Estimated by a model fitted to DFT

Pt(111) on YTaO4(010) (M′-fergusonite structure) | ML-predicted r²SCAN+rVV10 (remark: this method failed a lab check: a work of adhesion's change between two substrates) | work of separation 0.87 J/m²
YbIn(111) [Pm-3m] on top of Co(111) [Fm-3m] | ML-predicted r²SCAN+rVV10 | work of separation 2.76 J/m²
Al3Sc(111) on C49-type HfSi2(101) | ML-predicted r²SCAN+rVV10 (remark: this method has passed no lab check, and failed one on pairs that react) | work of separation 2.29 J/m²
Sc3InN(110) [Pm-3m] on top of RhTe(10-10) [P6_3/mmc] | ML-predicted r²SCAN+rVV10 | work of separation 2.19 J/m²
Co(100) [Fm-3m] on top of YB6(110) [Pm-3m] | ML-predicted r²SCAN+rVV10 | work of separation 3.26 J/m²
I4/mmm TaNi2(112) on P63/mmc Hf(0001) | ML-predicted r²SCAN+rVV10 | work of separation 4.77 J/m²
WP2(010) [Cmc2_1] on top of Cu(110) [Fm-3m] | ML-predicted r²SCAN+rVV10 | work of separation 2.23 J/m²
PrCd(110) [Pm-3m] on top of CuScO2(11-20) [P6_3/mmc] | ML-predicted r²SCAN+rVV10 (remark: this method failed a lab check: work of separation) | work of separation 1.71 J/m²
MgV2O6(001) [C2/m] on top of CeO2(111) [Fm-3m] | ML-predicted r²SCAN+rVV10 | work of separation 0.72 J/m²
I41md TaP(101) on Pm-3m HoRh(110) | ML-predicted r²SCAN+rVV10 | work of separation 3.35 J/m²
FeNi3(100) [Pm-3m] on top of PdTe2(0001) [P-3m1] | ML-predicted r²SCAN+rVV10 | work of separation 2.34 J/m²
P4/mmm FePd(001) on Fm-3m ZrC(100) | ML-predicted r²SCAN+rVV10 | work of separation 3.55 J/m²
P63/mmc Sm(0001) on I4122 CdAs2(100) | ML-predicted r²SCAN+rVV10 (remark: this method failed a lab check: work of separation) | work of separation 2.05 J/m²
Co2MnSn(110) [Fm-3m] on top of NdMg2(110) [Fd-3m] | ML-predicted r²SCAN+rVV10 | work of separation 2.64 J/m²
TaB2(10-11) [P6/mmm] on top of AgYTe2(100) [P-42_1m] | ML-predicted r²SCAN+rVV10 (remark: this method failed a lab check: work of separation) | work of separation 1.1 J/m²
YZn(100) [Pm-3m] on top of ScB12(110) [Fm-3m] | ML-predicted r²SCAN+rVV10 | work of separation 4.08 J/m²
Cmcm InI(001) on Fd-3m C(111) | ML-predicted r²SCAN+rVV10 | work of separation 1.3 J/m²
F-43m AgI(110) on I-42d ZnSnP2(110) | ML-predicted r²SCAN+rVV10 | work of separation 0.56 J/m²
Ir(111) [Fm-3m] on top of ZnV2O6(10-1) [C2/m] | ML-predicted r²SCAN+rVV10 (remark: this method failed a lab check: work of separation) | work of separation 1.22 J/m²
Nb5Ge3(110) [I4/mcm] on top of MgBe2N2(0001) [P-3m1] | ML-predicted r²SCAN+rVV10 (remark: this method failed a lab check: work of separation) | work of separation 2.11 J/m²
ScTaO4(010) [P2/c] on top of CsAuCl3(112) [I4/mmm] | ML-predicted r²SCAN+rVV10 | work of separation 0.36 J/m²
HfO2(101) [P4_2/nmc] on top of InSiTe3(0001) [P-31m] | ML-predicted r²SCAN+rVV10 | work of separation 0.33 J/m²
LuIr2(111) [Fd-3m] on top of Ge4As2Te7(0001) [R-3m] | ML-predicted r²SCAN+rVV10 (remark: this method failed a lab check: work of separation) | work of separation 2.12 J/m²
TaMoN(001) [P4/nmm] on top of ScPdSb(110) [F-43m] | ML-predicted r²SCAN+rVV10 (remark: this method failed a lab check: work of separation) | work of separation 1.64 J/m²